Estimated by a model fitted to DFT

* monoclinic ZrO2 [P21/c], complex of a missing Zr atom and interstitial Li: ML-predicted HSE06 (remark: shallow levels aren't counted) (+1/-1) level measured from the valence band maximum 1.56 eV
* polar orthorhombic HfO2, Al on the Hf sublattice in the first coordination shell of one Mn atom in an interstitial position: surrogate HSE06 (remark: shallow levels aren't counted) E(-1/-2) − E_VBM 4.91 eV
* 4H-SiC, extra, interstitial nitrogen atom beside boron on the silicon site: surrogate HSE06 complex binding energy for total charge +1 2.83 eV
* α-Al2O3, Br occupying one O site directly beside the F_O substitutional defect: ML-estimated HSE06 binding energy of the +3 complex -0.41 eV
* Si [Fd-3m], vacancy-mediated Ta_Si (V_Si partner) in charge state -1, diamond-cubic: ML-predicted r2SCAN migration barrier 2.27 eV